Neural-network predictions (not calculations)

* HgCdAsCl (#33): ML-r2SCAN+rVV10 predicted band gap Eg 1.63 eV
* Ru(101̄0)/single-layer BiOCl junction: ML-r2SCAN+rVV10 unrelaxed interfacial cleavage energy 0.71 J/m2
* ZnS0.375Te0.625/In0.75Al0.25As on InP(001): ML-HSE06 + spin-orbit coupling (remark: this method failed a lab check) valence band step from In₀.₇₅Al₀.₂₅As to ZnS₀.₃₇₅Te₀.₆₂₅ -0.22 eV
* Zr₂Ta₂SiC₃ (#2): ML-r²SCAN predicted band gap Eg 0.00 eV
* Mo3Cu on amorphous HfSiO4: ML-r²SCAN (remark: a learned potential made the glass) work of separation with slabs frozen at the interface geometry 1.30 J/m2
* Ti4Mn2VCuPd2 (P4/mmm): ML-r²SCAN modulus of elasticity in shear 59 GPa
* aluminum calcium boron oxynitride glass (Ca/(Al+Ca+B) = 0.26, B/(Al+Ca+B) = 0.09, N/(N+O) = 0.4): ML-r2SCAN with HSE06's shift (remark: a learned potential made the glass; this method failed a lab check) predicted Tauc optical gap 4.37 eV
* Cu(111)/MgSiN₂(100) interface: ML-r2SCAN+rVV10 with HSE06 band edges n-type barrier height 3.30 eV
* YCr2F6 (Pc): ML-r2SCAN+U hole effective mass mp* 17.8 m0
* P63/mmc LaSeF(10-10) on P42/nmc ZrO2(001): ML-r2SCAN+rVV10 (remark: this method failed a lab check) work of interfacial separation 0.82 J/m2
* Ba₃NdFeO₆ (#167), 300 K: ML-r²SCAN isotopically pure κph 3.5 W/(m K)
* MoN₂ (#194), O dopant on a N site: ML-r2SCAN with HSE06 band edges (remark: further charges may be stable) (0/+) defect level above the top of the valence band 0.80 eV